Estimated by a model fitted to DFT

| compound | symmetry | case | theory | remark | result |
|---|---|---|---|---|---|
| quartz (SiO2) | P3221 | Na–Cu complex (Na_Si–Cu_i) | estimated hybrid DFT (HSE06) | shallow levels aren't counted | ε(+2/+1) − Ev 0.19 eV |
| β-Si3N4 | - | Ga–Re complex (Ga_N–Re_Si) | ML-predicted hybrid DFT (HSE06) | shallow levels aren't counted | ε(-1/-2) − Ev 4.76 eV |